- bismuth monoselenide (R-3m, No. 166): ML-r²SCAN predicted band gap Eg 0.0 eV
- ZnIrNb (Amm2, No. 38): ML-r²SCAN predicted band gap Eg 0.0 eV
- EuRbS₂ (R-3m, No. 166): ML-r2SCAN+rVV10 predicted band gap Eg 0.0 eV
- Zr₆ZnN₄ (Cmcm, No. 63): ML-r2SCAN+rVV10 predicted band gap Eg 0.0 eV